Surrogate-model predictions

With ML-r2SCAN+rVV10, we obtain for orthorhombic V3B4 (001) covered by cubic V3Sb (100) an interfacial work of separation of 5 J m-2. With ML-r2SCAN+rVV10, we obtain for tetragonal TiAl (001) covered by hexagonal NbN (10-10) an interfacial work of separation of 5.6 J m-2. With ML-r2SCAN+rVV10, we obtain for cubic AuZn (110) covered by cubic HfB12 (110) an interfacial work of separation of 2.9 J m-2. Calculations on Os (0001) on a niobium monoxide-type NbO (110) substrate with ML-r2SCAN+rVV10 (remark: this method has passed no lab check, and failed one on pairs that react) yield an interfacial work of separation of 4 J m-2. With ML-r2SCAN+rVV10, we obtain for cubic RuGe (100) covered by tetragonal Nb5Se4 (100) (remark: this method failed a lab check: work of separation) an interfacial work of separation of 1.2 J m-2. With ML-r2SCAN+rVV10, we obtain for tetragonal Nb3B2 (111) covered by orthorhombic LaRh (010) an interfacial work of separation of 2.5 J m-2. Calculations on orthorhombic Ba2PdF6 (100) covered by tetragonal Pt2Si (100) with ML-r2SCAN+rVV10 (remark: this method failed a lab check: work of separation) yield an interfacial work of separation of 0.7 J m-2. With ML-r2SCAN+rVV10, we obtain for tetragonal In (101) covered by trigonal SiTe2 (10-10) an interfacial work of separation of 0.3 J m-2. Calculations on Fm-3m NdTe(100) on P-421m BaS3(001) with ML-r2SCAN+rVV10 (remark: this method failed a lab check: work of separation) yield an interfacial work of separation of 1.1 J m-2. Calculations on cubic V3Sb (110) covered by cubic Co2MnSi (110) with ML-r2SCAN+rVV10 yield an interfacial work of separation of 4.9 J m-2. Calculations on rhombohedral RbTmO2 (10-11) covered by tetragonal MnPt (110) with ML-r2SCAN+rVV10 (remark: this method failed a lab check: work of separation) yield an interfacial work of separation of 0.6 J m-2. With ML-r2SCAN+rVV10, we obtain for CuZn(110) on YAlO3(001) (orthorhombic perovskite structure) (remark: this method failed a lab check: a work of adhesion's change between two substrates) an interfacial work of separation of 1.2 J m-2. Calculations on cubic Ni3Si (100) covered by tetragonal Zr9S2 (001) with ML-r2SCAN+rVV10 yield an interfacial work of separation of 4.6 J m-2. With ML-r2SCAN+rVV10, we obtain for tetragonal Sn (100) covered by monoclinic CoGe (100) an interfacial work of separation of 1.9 J m-2. With ML-r2SCAN+rVV10, we obtain for tetragonal HgI2 (001) covered by tetragonal PrOCl (001) an interfacial work of separation of 0.2 J m-2. Calculations on rhombohedral Cr2O3 (01-12) covered by tetragonal ScPO4 (110) with ML-r2SCAN+rVV10 yield an interfacial work of separation of 0.8 J m-2. With ML-r2SCAN+rVV10, we obtain for cubic ZnSe (110) covered by tetragonal ScVO4 (101) an interfacial work of separation of 0.4 J m-2. Calculations on cubic ZrW2 (100) covered by cubic Nb3Au (100) with ML-r2SCAN+rVV10 yield an interfacial work of separation of 5.9 J m-2. Calculations on cubic Pb (100) covered by cubic TiRe (100) with ML-r2SCAN+rVV10 yield an interfacial work of separation of 2.7 J m-2. Calculations on Re (0001) on a rock salt-type LiF (001) substrate with ML-r2SCAN+rVV10 (remark: this method failed a lab check: a work of adhesion's change between two substrates) yield an interfacial work of separation of 0.4 J m-2. With ML-r2SCAN+rVV10, we obtain for trigonal MgCl2 (0001) covered by monoclinic NbTe2 (20-1) (remark: this method failed a lab check: work of separation) an interfacial work of separation of 0.2 J m-2. With ML-r2SCAN+rVV10, we obtain for P42/mnm CoF2(101) on I4122 CdAs2(110) an interfacial work of separation of 0.7 J m-2. Calculations on cubic HoS (100) covered by monoclinic ZrTe3 (001) with ML-r2SCAN+rVV10 yield an interfacial work of separation of 1 J m-2. Calculations on P63/mmc Os(10-10) on Pm-3m NiAl(110) with ML-r2SCAN+rVV10 yield an interfacial work of separation of 4.4 J m-2. With ML-r2SCAN+rVV10, we obtain for hexagonal Nb2AlC (10-10) covered by tetragonal NbIr (101) an interfacial work of separation of 3 J m-2. With ML-r2SCAN+rVV10, we obtain for rhombohedral CuAlO2 (01-12) covered by cubic CuS2 (110) (remark: this method failed a lab check: work of separation) an interfacial work of separation of 0.8 J m-2. With ML-r2SCAN+rVV10, we obtain for cubic Mo3Ge (100) covered by cubic PdCu3 (110) an interfacial work of separation of 4.1 J m-2. Calculations on trigonal CaSb2O6 (11-20) covered by cubic Na (110) with ML-r2SCAN+rVV10 (remark: this method failed a lab check: work of separation) yield an interfacial work of separation of 2.1 J m-2. Calculations on cubic ZnCr2O4 (100) covered by cubic NaBr (100) with ML-r2SCAN+rVV10 yield an interfacial work of separation of 0.8 J m-2. Calculations on orthorhombic NiGe (101) covered by cubic LaRh2 (110) with ML-r2SCAN+rVV10 yield an interfacial work of separation of 3.5 J m-2. Calculations on P6/mmm TaB2(0001) on Pnma BaCO3(100) with ML-r2SCAN+rVV10 (remark: this method failed a lab check: work of separation) yield an interfacial work of separation of 1.3 J m-2. Calculations on Fm-3m Th(111) on Im-3m V(110) with ML-r2SCAN+rVV10 yield an interfacial work of separation of 3.3 J m-2.